ML-r2SCAN predicts that the (010) surface plane of Ru2PdP [Cmcm] has a WF of 4.78 eV.
ML-PBEsol+SOC gives Zr4NbSi3Se10 [P4/mmm] an electrical resistivity at 300 K of 51 μΩ-cm.
ML-r2SCAN predicts that the (111) surface plane of Nb5TiHf2Y [C222_1] has a specific surface energy of 1.85 J m-2.
ML-r²SCAN, quasi-harmonic to first order gives AlTi2P [P6_3/mmc] an αV/3 at room temperature (r2SCAN) of 8.4 10⁻⁶/K.
ML-HSE06 gives NiNb4S8 [F-43m] an estimated band gap of 0.00 eV.
ML-r2SCAN gives the (10-1) surface plane of InMn2Na2Te5 [C2] a WF of 5.17 eV.
ML-r2SCAN gives Ta8Ca7O27 [P-3] an electron effective mass m* of 4.1 m0.
ML-r²SCAN+rVV10 predicts that ScSbSe3 [R3m] has a static εr of 42.1.
ML-r2SCAN gives the (111) surface plane of AgB5Nb4O18 [Pmc2_1] a specific surface energy of 0.81 J m-2.
ML-PBEsol gives Ni3CdP2 [C2/m] a bulk modulus B0 of 157 GPa.
ML-r2SCAN predicts that GaTaO2 [Cmmm] has a shear modulus of 69 GPa.
ML-r2SCAN gives BaCd(CO3)2 [R-3] (temperature: 300) an isotropic average of the lattice thermal conductivity tensor at room temperature without isotopic disorder (phonon Boltzmann equation, r2SCAN meta-GGA) of 1.33 W/mK.
ML-r2SCAN gives Sn3Zn2Sr2S10 [P2_1] a clamped-ion permittivity ε∞ computed with the r2SCAN functional of 5.36.
ML-r2SCAN predicts that a C49-TiSi2/ZnSe(001) Schottky contact has an interface energy per unit area of 0.46 J m-2.
an ML model of a learned potential predicts that 73.1Al2O3-12Ta2O5-14.8SiO2 glass (mol%) has a ρ_mass of 3.77 g/cm^3.
ML-r²SCAN+rVV10 gives Fm-3m RbH(100) on C2/c Bi2Se3O10(11-1) (remark: this method failed a lab check) an ideal work of separation of 0.54 J m-2.